# Approximate values from a learned model for real and hypothetical materials (not calculations)

ML-r2SCAN+rVV10 with HSE06 band edges gives the SrHCl(001) (P4/nmm)/SrSb$_{2}$O$_{6}$(10$\bar{1}$1) (P$\bar{3}$1m) heterojunction an E$_{v}$(SrHCl) - E$_{v}$(SrSb$_{2}$O$_{6}$) of 1.9 eV.

ML-r2SCAN+rVV10 predicts that bilayer Nb$_{3}$TeCl$_{7}$ (remark: this method failed a lab check) has a separation work of 0.24 J/m^2.

ML-DFT (r2SCAN) gives a-SiO$_{2}$/a-HfO$_{2}$ (oxide layer: 50% Ce + 50% Lu) (remark: a learned potential made the glass; this method failed a lab check; the HfO2 is largely crystalline) a threshold voltage shift of -0.37 V.

ML-DFT (r2SCAN) gives the F9 Nb3 Sr1 (110) surface in P$\bar{1}$, triclinic an ionization energy of 4.4 eV.

an ML model of a dielectric-dependent hybrid + spin-orbit coupling predicts that KTa0.75Nb0.25O3/PbTiO3 on AgNbO3(001) (remark: this method failed a lab check) has an E$_{v}$(KTa$_{0.75}$Nb$_{0.25}$O$_{3}$) - E$_{v}$(PbTiO$_{3}$) of -1.2 eV.

ML-DFT (r2SCAN) gives amorphous Ge23Sb8Se69 (remark: a learned potential made the glass) a static relative permittivity of 10.

ML-DFT (r2SCAN) predicts that manganese(II) tellurite (MnTeO$_{3}$) in Pm$\bar{3}$m, cubic has a shear modulus of 52 GPa.

ML-hybrid DFT (HSE06) predicts that praseodymium at the strontium position in distrontium silicide (Sr$_{2}$Si) in Pnma, orthorhombic (remark: further charges may be stable; 4f levels left out) has a (+/0) thermodynamic transition level above the valence band edge of 0.8 eV.

ML-DFT (r2SCAN) gives CrSi on top of ZrO$_{2}$ (remark: a learned potential made the glass; this method failed a lab check) an effective work function (EWF) of 4.1 eV.

ML-r2SCAN+rVV10 predicts that amorphous Pt79Ca21 oxide (remark: a learned potential made the glass) has a gravimetric density of 7.1 g/cm³.

an ML model of the study of a defect (r2SCAN, against HSE06's band edges) predicts that cerium at the calcium position in Ba1 Ca1 Se8 Si4 Sr8 in P2$_{1}$/m, monoclinic (remark: further charges may be stable) has a defect formation energy at mid-gap under the most favorable growth conditions of -0.1 eV.

ML-r2SCAN+rVV10 gives amorphous Mo54Si30Ti16 oxide (remark: a learned potential made the glass) an E$_{form}$ of -2.6 eV/atom.

ML-DFT (r2SCAN) predicts that cadmium gallium oxide (CdGa$_{2}$O$_{4}$) in I$\bar{4}$2d, tetragonal has a shear modulus of 34 GPa.

ML-r2SCAN with HSE06 band edges gives tungsten at the zirconium position in O8 Si1 Zr3 in I$\bar{4}$2m, tetragonal (remark: further charges may be stable) a (+/0) thermodynamic transition level above the valence band edge of 3.7 eV.

ML-r2SCAN+rVV10 predicts that Hg2 Rb2 S1 Te2 in C2/m, monoclinic has an electron effective mass of 0.24 m0.

ML-DFT (r2SCAN) predicts that MnAl2 in Cmcm has a bare plasma frequency ω$_{pl}$ of 3.1 eV.